Neural-network predictions (not calculations).

When ScRuTe4 in P21/c is calculated with ML-DFT (r2SCAN), the interband contribution to ε_2 at 2 eV is 15.9. When SiRhTaO6 in P4_2nm is calculated with ML-r2SCAN+U and HSE06, the highest longitudinal piezoelectric charge constant d is 2.6 pC/N. When NaYb2NpSe6 in Fm-3m is calculated with ML-DFT (r2SCAN), the cohesive energy (E_coh) is 4.01 eV per atom. When NiV3O8 in C2 is calculated with ML-r2SCAN+U shifted to the HSE06 gap, the direct-transition absorption coefficient α(589 nm) is 0.1 per μm.